Within ML-r²SCAN+rVV10 with HSE06 band edges, the ErMg (111)/triclinic HfZrO₄ (101) [baddeleyite (-101)] interface (remark: this method failed a lab check; 4f levels left out) is found to have an Ec − EF at the interface of 0.65 eV.